Al$_{2}$ZnTi$_{2}$O$_{8}$ (P$\bar{4}$m2, #115); ML-r²SCAN; static ε$_{r}$: 18.0
Ba$_{2}$CdS$_{3}$ (Pnma, #62); ML-r²SCAN and r²SCAN+rVV10; static ε$_{r}$: 12.5
AuTaO4 (Imma); ML-r²SCAN+U and HSE06; static ε$_{r}$: 19.1
BaTiSi$_{2}$O$_{7}$ (P4bm, #100); ML-r²SCAN; static ε$_{r}$: 10.3
ReAlSi (I4mm, #107); ML-r²SCAN; static ε$_{r}$: 34.3
trisodium arsenide (Na$_{3}$As) (P6$_{3}$/mmc, #194); ML-r²SCAN and r²SCAN+rVV10; static ε$_{r}$: 12.5
Li2SiTe3 (Cmc21); ML-r²SCAN and r²SCAN+rVV10; static ε$_{r}$: 8.2
Lu$_{2}$ZrO$_{5}$ (Cmc2$_{1}$, #36); ML-r²SCANh; static ε$_{r}$: 11.3